{"formula": "orthorhombic GaCd2Na2Si2P3", "sg": "Pnma", "case": "Li_Cd defect", "xc": "ML-r²SCAN+rVV10 with HSE06 band edges", "remark": "further charges may be stable", "trap level Et − Ev (0/-1) [eV]": 0.01}
{"formula": "monoclinic Be2Ge2SbP3", "sg": "C2", "case": "S_Ge defect", "xc": "ML-r²SCAN with HSE06 band edges", "remark": "further charges may be stable", "trap level Et − Ev (0/-1) [eV]": 1.03}
{"formula": "ThNBr", "sg": "P4/nmm", "case": "Se on Br's site", "xc": "ML-HSE06 hybrid DFT", "remark": "further charges may be stable", "trap level Et − Ev (0/-1) [eV]": 0.76}
{"formula": "monoclinic Cu2MoO6", "sg": "P2/c", "case": "N_O defect", "xc": "ML-r²SCAN with HSE06 band edges", "remark": "further charges may be stable", "trap level Et − Ev (0/-1) [eV]": 1.42}
{"formula": "tetragonal cadmium(II) fluoride (CdF2)", "sg": "P42/mnm", "case": "O_F defect", "xc": "ML-HSE06 hybrid DFT", "remark": "further charges may be stable", "trap level Et − Ev (0/-1) [eV]": 3.27}
{"formula": "GaAlSb2", "sg": "P-4m2", "case": "Co on Ga's site", "xc": "ML-DD-RSH-CAM", "remark": "further charges may be stable", "trap level Et − Ev (0/-1) [eV]": 0.00}
{"formula": "monoclinic hafnium dioxide (HfO2)", "sg": "P21/c", "case": "N_O defect", "xc": "ML-HSE06 hybrid DFT", "remark": "further charges may be stable", "trap level Et − Ev (0/-1) [eV]": 2.12}
{"formula": "tetragonal Cd3HgTe4", "sg": "I-42m", "case": "Li_Hg defect", "xc": "ML-DD-RSH-CAM", "remark": "further charges may be stable", "trap level Et − Ev (0/-1) [eV]": 0.01}
{"formula": "Nb2O5", "sg": "P212121", "case": "Nb vacancy", "xc": "ML-HSE06 hybrid DFT", "remark": "further charges may be stable", "trap level Et − Ev (0/-1) [eV]": 1.79}
{"formula": "orthorhombic BeMo2SiSe4", "sg": "Pmn21", "case": "V_Si defect", "xc": "ML-HSE06 hybrid DFT", "remark": "further charges may be stable", "trap level Et − Ev (0/-1) [eV]": 0.49}
{"formula": "cubic PtTiGe", "sg": "F-43m", "case": "B_Ge defect", "xc": "ML-r²SCAN with HSE06 band edges", "remark": "further charges may be stable", "trap level Et − Ev (0/-1) [eV]": 0.07}
{"formula": "wurtzite-stannite MnCu2SiS4", "case": "V_S defect", "xc": "ML-r²SCAN with HSE06 band edges", "remark": "further charges may be stable", "trap level Et − Ev (0/-1) [eV]": 1.99}